# Values estimated by a neural network for known or invented materials

When C14H8Zn2N2O10 (P21/c) is calculated with ML-r²SCAN+rVV10, the electron band mass is 10.2 m0.

We ran ML-r²SCAN+rVV10 on C24H31BN9Tl (R3m, #160) and found that its electron band mass is 5.0 m0.

We ran ML-r²SCAN on LiFeAlH6 (P312, #149) and found that its electron band mass is 1.01 m0.

When CuMgGaSe3 (P-1, #2) is calculated with ML-r²SCAN+rVV10, the electron band mass is 0.162 m0.

When BiAuS2 (P21/m, #11) is calculated with ML-r²SCAN, the electron band mass is 0.29 m0.

We ran ML-r²SCAN on TiTe3Mo3SeO23 (P21, #4) and found that its electron band mass is 2.65 m0.

We ran ML-r²SCAN+rVV10 on C9H9Cl2N3O3S (P-1, #2) and found that its electron band mass is 8.4 m0.

We ran ML-r²SCAN on Mg4ZnNiF12 (P21) and found that its electron band mass is 28 m0.

When C23H38N2O (C2, #5) is calculated with ML-r²SCAN+rVV10, the electron band mass is 5.6 m0.

When Rb3Sc2CrTe6 (C2/m, #12) is calculated with ML-r²SCAN+rVV10, the electron band mass is 2.11 m0.

When Sr24Sb9As3N4 (Aem2, #39) is calculated with ML-r²SCAN+rVV10, the electron band mass is 0.45 m0.

When C10H7NO2 (P-1) is calculated with ML-r²SCAN+rVV10, the electron band mass is 5.5 m0.

When CaUSi2O7 (C2, #5) is calculated with ML-r²SCAN+U, the electron band mass is 10.8 m0.

We ran ML-HSE06 with spin-orbit coupling where it matters, over all directions on C16H12N4S2 (P-1, #2) and found that its electron band mass is 4.0 m0.

When Ba3Mn2RuO9 (C2/m, #12) is calculated with ML-r²SCAN+U, the electron band mass is 6.3 m0.

We ran ML-r²SCAN+rVV10 on Ga2ZrF6 (C2/m) and found that its electron band mass is 0.96 m0.

We ran ML-r²SCAN+rVV10 on RbK2CdBr5 (I4/mcm, #140) and found that its electron band mass is 0.44 m0.

We ran ML-r²SCAN+rVV10 on CdSiAg2Au2Se5 (Cc) and found that its electron band mass is 0.245 m0.

When CdAs2(P2O7)2 (P-1, #2) is calculated with ML-r²SCAN+U, the electron band mass is 1.83 m0.

We ran ML-r²SCAN+U on Cs3Rb3Ti2F12 (Pmc21, #26) and found that its electron band mass is 23.9 m0.

We ran ML-r²SCAN+U on Ca3MoO6 (P-1, #2) and found that its electron band mass is 2.24 m0.

We ran ML-r²SCAN on Fr2Cs5Cd6F19 (Immm) and found that its electron band mass is 0.48 m0.

We ran ML-r²SCAN on KTeOF3 (P42/n, #86) and found that its electron band mass is 1.80 m0.

We ran ML-r²SCAN+rVV10 on Tl4IBr3 (Cmmm, #65) and found that its electron band mass is 0.31 m0.

We ran ML-r²SCAN+rVV10 on Ca2PAt (R-3m) and found that its electron band mass is 0.45 m0.

When Cs2K3NaGa6Br24 (P3m1) is calculated with ML-r²SCAN+rVV10, the electron band mass is 0.49 m0.

When BaH4I2O10·4H2O (C2/c) is calculated with ML-r²SCAN+rVV10, the electron band mass is 0.81 m0.

We ran ML-r²SCAN on ZrGe4O10 (P-1, #2) and found that its electron band mass is 0.38 m0.

We ran ML-r²SCAN+U+rVV10 on RbVCl3 (P63/mmc, #194) and found that its electron band mass is 6.6 m0.

When InCrWO6 (P42nm) is calculated with ML-r²SCAN+U, the electron band mass is 1.79 m0.

When Ge2RuI6O3 (P-43m, #215) is calculated with ML-r²SCAN+rVV10, the electron band mass is 0.89 m0.

We ran ML-r²SCAN+rVV10 on YBrCl2 (C2/m, #12) and found that its electron band mass is 1.36 m0.